Estimates, from a fitted model

compound | ML-estimated Debye temperature θ_D [K]
SrZnAsF 323
MnW3S 292
InSe₃ 160
Ba₂NiZn₂As₂O₂ 248
Nb0.07V0.93 361
LaPt₀.₆Si₁.₄ 338
Y0.69Dy0.31PtSb 271
RbIr₂O₆ (space group Fd3̄m) 297
Ba6Sn7O20 526
ErAl₄V₂ 494
Rb0.95Cs0.05 54.4
Ba2ZrS3.7O0.3 272
K₃Sr₂SbO₆ 385
Nb₀.₅₆Ta₀.₂₄CoSb 350
Ce₄Zn₂As₅ 256
Sr3RuPtO7 362